These calculated values have been blurred a little, so none is exact.

The approximate r²SCAN value of the E_seg (from bulk Si) for N_Si at the GaP/Si(001) heterointerface (at a coverage of 1.69 × 10¹⁴ atoms cm⁻²) (remark: another sort of site lies lower) is about -0.5 eV.
Our approximate HSE estimate of the impurity segregation energy (interface minus bulk AlAs) for H_i at the AlAs/GaAs(001) heterointerface (at a coverage of 1.56 × 10¹⁴ atoms cm⁻²) (remark: a nearly equal site gives another shift) is about 0.05 eV.
Going by approximate HSE, the E_seg (from bulk Si) for interstitial Br at the Si/Si0.75Ge0.25(001) interface (at a coverage of 1.66 × 10¹⁴ atoms cm⁻²) (remark: the alloy is an ordered stand-in) should be about -0.04 eV.
Our approximate HSE estimate of the [0 0 1] migration barrier for interstitial C (C_i) diffusion in zircon-type hafnium orthosilicate (+4 charge state) is about 1.75 eV.
Q: What is the approximate HSE binding energy for (C_Si–F_i) (q = +1) formed from C_Si (q = 0) + F_i (q = +1) (> 0 is attractive) for the C-F pair (C_Si–F_i) in α-quartz silicon dioxide (P3221, no. 154) (remark: C_Si–F_i(+1) can rearrange into a lower defect; C_Si–F_i can rearrange into a lower defect; F_i(+1) can rearrange into a lower defect; F_i can rearrange into a lower defect)? A: about 2.35 eV.
This section concerns Ti-vacancy-assisted migration of Ti-site Au in hcp titanium, whose formation energy of a vacancy in approximate r²SCAN is 2.43 eV.
The approximate HSE data give the binding energy for neutral pair from neutral constituents (> 0 is attractive) for the F-F pair (F_O–F_O) in monoclinic ordered Hf0.5Zr0.5O2 (Pc, no. 7, chemically ordered alloy) as 0.81 eV.
Property: impurity segregation energy (interface minus bulk GaAs); system: C in place of As at the interface of Al0.5Ga0.5As on GaAs(001) (1.56×10¹⁴ per cm²); approximate r²SCAN value: about -0.26 eV.
The table lists the approximate r2SCAN with HSE06 band edges Schottky barrier height for holes for crystalline HfTiN2 on amorphous HfO2 with 7 O/nm² between them (remark: a learned potential made the glass; doubtful) as about 2.84 eV.
Question: For O-vacancy-assisted migration of O-site N in rutile titania (+1 charge state) (remark: The test that the top is a first-order saddle didn't settle), what is the 3D migration energy barrier Em in approximate r²SCAN? Answer: about 1.05 eV.
The approximate r2SCAN+rVV10 with HSE06 band edges functional places the Schottky barrier height for holes for P-6m2 WC(10-10) on Pnma SrHfO3(010) (remark: this method failed a lab check: a barrier's change between two metals on one substrate) at 2.84 eV.
